These calculated values have been blurred a little, so none is exact

Compound & Space group & Case & Method & Remark & Result \\
\hline
zincblende Si₀.₅Ge₀.₅ & - & Sb_Si-P_Si associate, atomically ordered alloy & approximate HSE06 & at or just beyond a band edge in HSE06 & (0/1+) thermodynamic transition level above the valence band edge 0.87 eV \\
ruthenium metal & P6₃/mmc & diffusion of Ru-site Al via Ru vacancies, hcp & approximate r2SCAN & - & migration barrier in all three dimensions 2.09 eV \\
rhombohedral lanthanum aluminum oxide & - & N_O-Ca_La associate & approximate HSE06 & Ca_La–N_O(+6) may not be converged; Ca_La–N_O(+5) may not be converged & (5+/6+) thermodynamic transition level above the valence band edge -0.27 eV \\
HfZrO4 & Pc & La on Zr's site next to Ti on Hf's site, an ordered alloy & approximate HSE06 & the host may rearrange around La_Zr–Ti_Hf(+1) & pairing energy (energy released on pairing) for La_Zr[0] + Ti_Hf[1+] -> (La_Zr-Ti_Hf)[1+] 0.12 eV \\
IGZO & P2/m & Oᵢ-Oᵢ associate, atomically ordered alloy & approximate HSE06 & - & (2−/0) thermodynamic transition level above the valence band edge 2.75 eV \\
2H-molybdenum(IV) sulfide & - & Nb_Mo-F_S associate & approximate HSE06 & - & pairing energy (energy released on pairing) for neutral pair from neutral constituents 1.27 eV \\
β-gallia & C2/m & N_O-C_O associate & approximate HSE06 & - & (1+/3+) thermodynamic transition level above the valence band edge 1.86 eV \\
2H-aluminum nitride & - & Ti_Al-O_N associate & approximate HSE06 & - & pairing energy (energy released on pairing) for O_N[1+] + Ti_Al[1−] -> (O_N-Ti_Al)[0] 1.56 eV \\
calcium fluoride & Fm-3m & Hᵢ-La_Ca associate & approximate HSE06 & - & pairing energy (energy released on pairing) for La_Ca[1+] + Hᵢ[1−] -> (La_Ca-Hᵢ)[0] 1.32 eV \\
m-hafnium dioxide & - & Cuᵢ-Ba_Hf associate & approximate HSE06 & - & pairing energy (energy released on pairing) for Ba_Hf[2−] + Cuᵢ[2+] -> (Ba_Hf-Cuᵢ)[0] 1.18 eV \\
2H-tungsten diselenide & - & V_Se-N_Se associate & approximate HSE06 & N_Se–v_Se(-2) has its parts in two layers & pairing energy (energy released on pairing) for N_Se[1−] + V_Se[1−] -> (N_Se-V_Se)[2−] -0.12 eV \\
dicopper oxide & Pn-3m & Brᵢ diffusion, cuprite, 1+ charge state & approximate r2SCAN & The lowest form's or the saddle's largest moves, in the smaller cell and then in HSE06, add up to over 0.8 Å, so HSE06's value is less sure; At the lowest form the closed shell isn't the lowest electronic state; In r2SCAN, at the lowest form, the triplet lies only +0.01 eV from the closed shell before it relaxes, and no path was calculated in it & migration barrier in all three dimensions 0.1 eV \\
germanium oxide & P3₁21 & diffusion of O-site C via O vacancies, α-quartz, neutral charge state, unpaired electrons: 2 & approximate r2SCAN & - & migration barrier in all three dimensions 2.23 eV \\
zinc-blende ZnS & F-43m & Na on Zn's site next to a vacancy of S & approximate HSE06 & - & (1−/1+) thermodynamic transition level above the valence band edge 2 eV \\
hafnon (hafnium orthosilicate) & - & V_Si-V_O associate & approximate HSE06 & the host may rearrange around v_O–v_Si(-4); v_O–v_Si(-4) may not be converged; v_O–v_Si can rearrange into a lower defect; v_Si(-4) may not be converged; v_Si can rearrange into a lower defect & pairing energy (energy released on pairing) for V_O[0] + V_Si[4−] -> (V_O-V_Si)[4−] -0.51 eV \\
zincblende zinc telluride & - & V_Zn-V_Zn associate & approximate HSE06 & the host may rearrange around v_Zn–v_Zn(0); v_Zn–v_Zn can rearrange into a lower defect & pairing energy (energy released on pairing) for V_Zn[0] + V_Zn[0] -> (V_Zn-V_Zn)[0] 0.97 eV \\
zirconium oxide & P4₂/nmc & Cuᵢ diffusion, tetragonal, 1+ charge state & approximate r2SCAN & r2SCAN's barrier changed by -1.79 eV from the smaller supercell to the larger, so it may not be converged in the cell's size; With this defect the whole of the smaller supercell can distort from the tetragonal structure, and fall in r2SCAN by 0.7 eV; The lowest form's or the saddle's largest moves, in the smaller cell and then in HSE06, add up to over 0.8 Å, so HSE06's value is less sure & migration barrier in all three dimensions 2.25 eV \\
GaAs & F-43m & Ag migration by the interstitial mechanism, zinc-blende, charge +1 & approximate r2SCAN & - & migration barrier in all three dimensions 0.49 eV \\
silicon carbide & P6₃mc & diffusion of Si-site As via Si vacancies, 4H, 2- charge state, unpaired electrons: 1 & approximate r2SCAN & - & migration barrier in the (0 0 1) plane 2.91 eV \\
C-type yttrium(III) oxide & - & Si_Y-Ge_Y associate & approximate HSE06 & - & pairing energy (energy released on pairing) for Ge_Y[1+] + Si_Y[2+] -> (Ge_Y-Si_Y)[3+] 0.48 eV \\
beta-Si3N4 & P63/m & Si on N's site next to interstitial O & approximate HSE06 & Si_N–O_i can rearrange into a lower defect & pairing energy (energy released on pairing) for neutral pair from neutral constituents 4.23 eV \\
hexagonal gallium(III) nitride & - & V_Ga-Cd_Ga associate & approximate HSE06 & Cd_Ga–v_Ga(-4) may not be converged; Cd_Ga–v_Ga can rearrange into a lower defect & (4−/3−) thermodynamic transition level above the valence band edge 3.74 eV \\
diamond cubic Si & Fd-3m & Ga on Si's site next to In on Si's site & approximate HSE06 & - & (1−/0) thermodynamic transition level above the valence band edge 0.81 eV \\
α-stannous oxide & P4/nmm & V_Sn-Na_Sn associate & approximate HSE06 & - & pairing energy (energy released on pairing) for p-type limit, EF = Ev -0.5 eV \\